Estimates from a network trained on simulations (not simulated directly):

Compound, Symmetry, Theory, Imaginary part of the interband dielectric function at 1.5 eV
LaScCu2In2, "P3m1, #156", ML-r2SCAN meta-GGA, 22.6
Ni4Zn3In, "P4/mmm, #123", ML-r2SCAN meta-GGA, 16.7
Sc2TlGe2, P4/mbm, ML-r2SCAN meta-GGA, 25.7
Ca2CuAl4Si2, "I4/mmm, #139", ML-r2SCAN meta-GGA, 13.9
Zr3Nb4Pb2WC7, "C2/m, #12", ML-r2SCAN meta-GGA, 23.7
Cr2Mo2Te5, P63/mmc, ML-r²SCAN+rVV10, 11.1
Ba3In2GaAg5, "Immm, #71", ML-r2SCAN meta-GGA, 19.8
Sr2Al4Be3P, "P-4m2, #115", ML-r2SCAN meta-GGA, 18.1
Sr3Pt2Ag7, "R-3m, #166", ML-r2SCAN meta-GGA, 14.4
MnFe3Ge4, "Imm2, #44", ML-r2SCAN meta-GGA, 23.7
In3Ga4Sn, "Pmmn, #59", ML-r2SCAN meta-GGA, 49.6
NiAu6Al, "Amm2, #38", ML-r2SCAN meta-GGA, 21.6